Estimated by a model fitted to DFT

At the surrogate HSE06 level, a substitutional As impurity at the C site complexed with a substitutional Cl impurity at the C site (AsC–ClC) in 4H-SiC (space group #186) shows a pair binding energy for (As$_{\mathrm{C}}$–Cl$_{\mathrm{C}}$)$^{••}$ formed from As$_{\mathrm{C}}^{•}$ + Cl$_{\mathrm{C}}^{•}$ (isolated defects minus complex) of -0.28 eV.